Machine-learning estimates, not calculations

m-HfO2, nearest-neighbor pair of tellurium replacing an oxygen atom and lutetium at a hafnium site by ML-estimated HSE06 -> binding energy (positive if they attract) (Lu_Hf(-1) + Te_O(-2) → Lu_Hf–Te_O(-3)) 0.14 eV